According to ML-r²SCAN, Ti4Cr10SiN4O10 in P-421m has a predicted E_g of 0.00 eV.